Surrogate-model predictions

Within estimated HSE06, the P–Sc complex (P_{Si}–Sc_{Ge}) in zinc blende Si₀.₅Ge₀.₅ (alloy with ordered site occupancy) is found to have a complex binding energy for neutral pair from neutral constituents (positive means attraction) of 1.95 eV.

The P–Li complex (P_{As}–Liᵢ) in ZB GaAs was studied in ML-predicted HSE06, where its complex binding energy for P_{As}⁰ + Liᵢ⁺ ⇌ (P_{As}-Liᵢ)⁺ (positive means attraction) equals -0.07 eV.